Machine-learning estimates

According to ML-HSE06, the Sr<sub>3</sub>Sn<sub>2</sub>O<sub>5</sub> (101) surface (space group Immm, No. 71) (from the bulk band edges) has an E<sub>vac</sub> − E<sub>VBM</sub> of 3.35 eV.
At the ML-r²SCAN with HSE06's shift level, non-crystalline Al–Zr–Hf–O (14.7 at.% Al, 12.2 at.% Zr, 8.9 at.% Hf and 64.2 at.% O) (remark: a learned potential made the glass; this method failed a lab check) shows a predicted band gap energy by the Tauc method of 5.40 eV.
At the ML-r²SCAN+rVV10 with HSE06 band edges level, a rock-salt LiF(100)/orthorhombic SrH<sub>2</sub>(001) stack shows a VBO (film − the substrate) of -4.46 eV.
According to ML-r²SCAN with HSE06's shift, amorphous In57Sn39Ge4 oxide (remark: a learned potential made the glass; this method failed a lab check) has a predicted band gap energy by the Tauc method of 2.12 eV.
According to ML-r2SCAN, the Lu<sub>2</sub>AgRh (111) surface (space group Fm-3m, No. 225) has a work function of 3.22 eV.
At the ML-r2SCAN level, MgSc<sub>6</sub>Si<sub>2</sub>S<sub>14</sub> (space group P3, No. 143) shows a predicted band gap E<sub>g</sub> of 2.06 eV.
At the ML-r2SCAN level, Th<sub>2</sub>Te<sub>3</sub> (space group I4/mmm, No. 139) shows a predicted band gap E<sub>g</sub> of 0.00 eV.
At the ML-r²SCAN+rVV10 level, PdSb<sub>2</sub>Se<sub>4</sub> (space group P2<sub>1</sub>/c, No. 14) shows a m<sub>e</sub>* of 0.57 mₑ.
At the ML-HSE06+SOC level, In0.1875Ga0.8125As/GaP on GaP(001) (remark: this method failed a lab check) shows a VBO (first layer − the second layer) of 0.81 eV.
At the ML-r2SCAN level, the (011) surface of IrTaO4 (space group Cmmm) shows a surface energy of 1.39 J/m².
According to ML-r²SCAN+rVV10 with HSE06 band edges, the MgSiN<sub>2</sub>(100) (β-NaFeO2 type)–Sn(100) interface has an electron injection barrier of 3.16 eV.
At the ML-r²SCAN+rVV10 level, hexagonal Hf<sub>3</sub>Al<sub>3</sub>C<sub>5</sub>(0001) on trigonal NiTe<sub>2</sub>(0001) (remark: this method failed a lab check) shows a work of interfacial separation of 1.82 J/m².
According to ML-r²SCAN+rVV10, VTe<sub>2</sub>/1L-MoSe<sub>2</sub> has an unrelaxed interfacial cleavage energy of 0.30 J/m².
According to ML-r2SCAN, non-crystalline Si–Y–Ti–La–O (19.3 at.% Si, 6 at.% Y, 5.6 at.% Ti, 4.2 at.% La and 65 at.% O) (remark: a learned potential made the glass) has a predicted band gap (tail states included) of 3.45 eV.
At the ML-HSE06+SOC level, a Si<sub>1−x</sub>Ge<sub>x</sub> (x = 0.9375)/Si<sub>1−x</sub>Ge<sub>x</sub> (x = 0.71875) heterostructure on In<sub>0.325</sub>Ga<sub>0.675</sub>As(110) (remark: this method failed a lab check) shows a CBO (second layer − the first layer) of 0.05 eV.
At the ML-HSE06+SOC level, GaN/In0.0625Al0.9375N on GaN(10−10) (remark: this method failed a lab check) shows a VBO (first layer − the second layer) of 0.55 eV.
At the ML-r2SCAN level, VMoNi<sub>2</sub> (space group P4/mmm, No. 123) shows a K<sub>0</sub> of 242 GPa.
According to ML-r2SCAN, Ba<sub>6</sub>RhP (space group R-3, No. 148) has an unscreened plasma frequency of 1.45 eV.
At the ML-r2SCAN level, the CdIn<sub>2</sub>Pb<sub>3</sub> (110) surface (space group Cmmm, No. 65) shows a work function of 3.93 eV.
At the ML-r²SCAN+rVV10 level, Sr4TmO(BO3)3 (space group Cm) shows a ΔE<sub>f</sub> of -3.26 eV/atom.
According to an ML model of a dielectric-dependent hybrid+SOC, a β-Al<sub>0.5</sub>In<sub>0.25</sub>Ga<sub>1.25</sub>O<sub>3</sub>/β-Al<sub>x</sub>In<sub>1−x</sub>GaO<sub>3</sub> (x = 0.75) heterostructure on β-Al<sub>1.25</sub>Ga<sub>0.75</sub>O<sub>3</sub>(−201) (remark: this method failed a lab check) has a CBO (second layer − the first layer) of 0.28 eV.
At the ML-r²SCAN+rVV10 with HSE06 band edges level, Pm-3m KZnF3(100) on Fm-3m ZrO2(111) shows a VBO (film − the substrate) of -0.87 eV.
According to ML-HSE06, KMo2Br11 (space group P-1) has a predicted band gap E<sub>g</sub> of 0.69 eV.
At the ML-r²SCAN+rVV10 level, non-crystalline Hf–Si–Al–O (21.3 at.% Hf, 9.8 at.% Si, 2.7 at.% Al and 66.2 at.% O) (remark: a learned potential made the glass) shows a Young modulus of 118 GPa.
According to ML-r²SCAN+rVV10, Ba2Ca7MnTe4Se7 (space group Cmc21) (remark: without LO-TO splitting) has a highest-frequency Γ mode without LO–TO splitting of 265 1/cm.
According to ML-DD-r²SCANH with spin-orbit coupling, KHg4Ga5Se6Te6 (space group P1) has a predicted band gap E<sub>g</sub> of 1.51 eV.
At the ML-r2SCAN level, Zr<sub>6</sub>Mn<sub>3</sub>CrN<sub>5</sub> (space group I4mm, No. 107) shows a predicted band gap E<sub>g</sub> of 0.00 eV.
At the ML-r²SCAN+rVV10 level, an isolated Ti impurity in Sb (space group R-3m, No. 166) shows a solution energy referenced to the solute's elemental chemical potential of 0.70 eV.
According to ML-r2SCAN, the LiSiB<sub>6</sub> (100) surface (space group Cmce, No. 64) has a surface energy of 2.38 J/m².
At the ML-r2SCAN level, SmFe2Ga8 (space group Pbam, No. 55) shows a ΔE<sub>f</sub> of -0.28 eV/atom.
According to an ML model of a dielectric-dependent hybrid+SOC, Ba0.5Pb0.5HfO3/CaZrO3 on PrScO3(001) (remark: this method failed a lab check) has a CBO (second layer − the first layer) of 1.22 eV.
At the ML-r²SCAN+rVV10 level, K<sub>2</sub>BeAl<sub>2</sub>ZnS<sub>6</sub> (space group Cc, No. 9) shows a direction-averaged coefficient of linear thermal expansion (CLTE) at 300 K of 14.4 ppm/K.